Estimates for ideal, clean interfaces

At the estimated r2SCAN+rVV10 level, a MoSi2-type TaNi<sub>2</sub>(112)/bcc Ta(100) junction shows an ideal work of separation (W<sub>sep</sub>) of 4.9 J m⁻².